About these data: all values are estimated by a machine-learned model of the named method and are neither calculated nor measured. Some random noise has been added.

ML-HSE06 | the Pd interstitial held at a vacancy with two Te on neighbouring lattice sites in Si (Fd-3m) | interstitial detachment energy (cost of moving the added interstitial far from the cluster, all species neutral) | 2.8 eV
When a cluster of two N and one Se substituted next to a vacancy in Ge is treated with ML-HSE06, the overall cluster binding energy (all species neutral, positive when more stable than the fully separated parts) is about 5.9 eV.
The defect-pair binding energy (all species neutral, positive for attraction) that ML-HSE06 assigns to Ba occupying one Si site next to Sc on the Si sublattice in Si (Fd-3m) is 2.65 eV.
We consider a pair of adjacent defects in SiGe, ordered as zinc blende (the real alloy is random) comprising the Mn-on-Si substitution and one Ag atom in place of a host Ge atom, for which the ML-HSE06 neutral-pair binding energy (positive when the pair is more stable than its separate neutral parts) is 0.5 eV.
For a system consisting of a single Sn2BV defect in Ge, the ML-HSE06 total binding energy (fully separated minus clustered, neutral charge states throughout) is 1.6 eV.
Method: ML-HSE06; property: complex binding energy (sum of the two neutral formation energies minus that of the neutral pair); structure: a defect pair in Si with Na at an interstitial site next to one Al atom in an interstitial position; value: 1.1 eV.
Evaluating the pair binding energy (energy of the isolated neutral defects minus that of the neutral pair) for SiGe, ordered as zinc blende (the real alloy is random) containing substitutional Ca on the Si site and Au at an interstitial site as nearest neighbours with ML-HSE06 gives about 2.53 eV.
With exchange and correlation described by ML-HSE06, the binding energy (drop in energy from two distant neutral defects to one neutral pair) for a monovacancy directly beside Be on the Si sublattice in Si (Fd-3m) is 1.7 eV.
The value we adopt for the ML-HSE06 pair binding energy of one N atom in an interstitial position with the Se-on-Ge substitution as its nearest neighbour in Ge (remark: all defects neutral) is 1.4 eV.
Question: For Zr at an interstitial site held at a single Sn4V defect in germanium, what is the trap binding energy (last interstitial only, all species neutral, positive if trapped) in ML-HSE06? Answer: about 2.06 eV.
The value we adopt for the ML-HSE06 vacancy-dopant cluster binding energy (amount by which the neutral cluster lies below all its isolated neutral parts) of a vacancy whose nearest neighbours include two Zn and two B in germanium is about 1.7 eV.
At the ML-HSE06 level, the cluster binding energy (isolated neutral vacancy and dopants minus the neutral cluster) for the vacancy-dopant cluster S2Mg2V in Ge is 6.38 eV.
According to ML-HSE06, the interstitial-to-cluster binding energy for one Ta atom in an interstitial position trapped by the vacancy-dopant cluster In2V in silicon (remark: all defects neutral) equals 1.9 eV.
If ML-HSE06 is used for a single SeAs2V defect in germanium, the resulting total association energy (energy released when the vacancy and all dopants come together, all species neutral) is 5.3 eV.
For an interstitial Al atom attached to a vacancy with two Si on neighbouring lattice sites in Ge, the ML-HSE06 neutral-interstitial binding energy is 5.9 eV.
In ML-HSE06, the neutral complex binding energy associated with Al at an interstitial site and one B atom in an interstitial position in adjacent positions in the Ge (Fd-3m) lattice is 2.2 eV.
The defect-pair binding energy for a defect pair in SiGe, ordered as zinc blende (the real alloy is random) with the Mn interstitial next to a single Ag interstitial (remark: all defects neutral), according to ML-HSE06, is about 0.37 eV.
